# Approximate values from a learned model for materials that may not exist (not calculations)

CsRbMgFePo<sub>4</sub> (space group C222, #21)
functional: ML-r2SCAN+rVV10
atomisation energy per atom including spin-orbit effects: 2.45 eV per atom

HfMg<sub>8</sub>Al<sub>16</sub>Zn<sub>13</sub> (space group F222, #22)
functional: ML-r²SCAN
atomisation energy per atom including spin-orbit effects: 2.53 eV per atom

BiAsO (space group Pnma)
functional: ML-r2SCAN+rVV10
atomisation energy per atom including spin-orbit effects: 3.20 eV per atom

Hf<sub>2</sub>ZrPt<sub>4</sub>Ag<sub>4</sub> (space group I-42m, #121)
functional: ML-r²SCAN
atomisation energy per atom including spin-orbit effects: 5.20 eV per atom

Mg<sub>2</sub>B<sub>8</sub>PtC (space group Cm, #8)
functional: ML-r²SCAN
atomisation energy per atom including spin-orbit effects: 5.69 eV per atom

Y3CuSi3 (space group C2/m)
functional: ML-r²SCAN
atomisation energy per atom including spin-orbit effects: 5.06 eV per atom

TiGeSe<sub>4</sub> (space group Cmc2<sub>1</sub>, #36)
functional: ML-r2SCAN+rVV10
atomisation energy per atom including spin-orbit effects: 3.97 eV per atom

Sc2Se (space group P21/m)
functional: ML-r2SCAN+rVV10
atomisation energy per atom including spin-orbit effects: 4.84 eV per atom

Fr<sub>12</sub>BaCu<sub>4</sub>Pb<sub>7</sub>F<sub>36</sub> (space group C2/m, #12)
functional: ML-r²SCAN
atomisation energy per atom including spin-orbit effects: 3.71 eV per atom

SrLaBiTe (space group R3m, #160)
functional: ML-r2SCAN+rVV10
atomisation energy per atom including spin-orbit effects: 4.17 eV per atom

Ir<sub>2</sub>VMg (space group P4/mmm, #123)
functional: ML-r²SCAN
atomisation energy per atom including spin-orbit effects: 5.37 eV per atom

Ba<sub>2</sub>Ra<sub>4</sub>Pd<sub>3</sub>F<sub>18</sub> (space group C2/c, #15)
functional: ML-r²SCAN
atomisation energy per atom including spin-orbit effects: 4.65 eV per atom

NiPt<sub>5</sub>Bi (space group P4/mmm, #123)
functional: ML-r²SCAN
atomisation energy per atom including spin-orbit effects: 4.60 eV per atom

Mg<sub>4</sub>Ni<sub>4</sub>Ge<sub>3</sub> (space group C2/c, #15)
functional: ML-r²SCAN
atomisation energy per atom including spin-orbit effects: 3.61 eV per atom

RbNaTlI<sub>6</sub> (space group P1, #1)
functional: ML-r2SCAN+rVV10
atomisation energy per atom including spin-orbit effects: 2.05 eV per atom

V<sub>4</sub>IrCu (space group P4/mmm, #123)
functional: ML-r²SCAN
atomisation energy per atom including spin-orbit effects: 5.02 eV per atom

Nb<sub>3</sub>ZrMn<sub>8</sub> (space group R3m, #160)
functional: ML-r²SCAN
atomisation energy per atom including spin-orbit effects: 4.24 eV per atom

C<sub>2</sub>H<sub>6</sub>Mn<sub>3</sub>I<sub>6</sub>N<sub>2</sub>O<sub>2</sub> (space group Pnnm, #58)
functional: ML-r2SCAN+rVV10
atomisation energy per atom including spin-orbit effects: 3.70 eV per atom

CaGa<sub>6</sub>Co<sub>2</sub> (space group P-3m1, #164)
functional: ML-r²SCAN
atomisation energy per atom including spin-orbit effects: 3.33 eV per atom

Ba<sub>4</sub>GaAs (space group Pnma, #62)
functional: ML-r²SCAN
atomisation energy per atom including spin-orbit effects: 3.00 eV per atom

Nb<sub>12</sub>IrAu<sub>3</sub> (space group Im-3m, #229)
functional: ML-r²SCAN
atomisation energy per atom including spin-orbit effects: 6.05 eV per atom

Tl<sub>5</sub>Zn<sub>2</sub>FeSnIr<sub>4</sub>Pd<sub>19</sub> (space group I4mm, #107)
functional: ML-r²SCAN
atomisation energy per atom including spin-orbit effects: 3.98 eV per atom

BeSi<sub>2</sub>PtS<sub>6</sub> (space group P1, #1)
functional: ML-r2SCAN+rVV10
atomisation energy per atom including spin-orbit effects: 4.44 eV per atom

Tl<sub>3</sub>BeCl<sub>5</sub> (space group I4/mcm, #140)
functional: ML-r2SCAN+rVV10
atomisation energy per atom including spin-orbit effects: 3.06 eV per atom

BaPdAs2 (space group Pnma)
functional: ML-r2SCAN+rVV10
atomisation energy per atom including spin-orbit effects: 4.11 eV per atom

Hf10Sc5Bi3N8 (space group R-3m)
functional: ML-r2SCAN+rVV10
atomisation energy per atom including spin-orbit effects: 6.43 eV per atom

Ba<sub>3</sub>Pt<sub>4</sub>Al<sub>2</sub> (space group C2/m, #12)
functional: ML-r²SCAN
atomisation energy per atom including spin-orbit effects: 4.64 eV per atom

Ni<sub>3</sub>P<sub>2</sub>Se<sub>8</sub> (space group P-3m1, #164)
functional: ML-r2SCAN+rVV10
atomisation energy per atom including spin-orbit effects: 3.46 eV per atom

LaCuP<sub>3</sub> (space group Pbcm, #57)
functional: ML-r2SCAN+rVV10
atomisation energy per atom including spin-orbit effects: 4.61 eV per atom

LiMg<sub>3</sub>Ir<sub>3</sub>Pt<sub>8</sub> (space group C2/m, #12)
functional: ML-r²SCAN
atomisation energy per atom including spin-orbit effects: 4.94 eV per atom

Rb5PdAs2 (space group P63/mmc)
functional: ML-r2SCAN+rVV10
atomisation energy per atom including spin-orbit effects: 2.27 eV per atom

NbRhPt<sub>2</sub> (space group P4/mmm, #123)
functional: ML-r²SCAN
atomisation energy per atom including spin-orbit effects: 6.14 eV per atom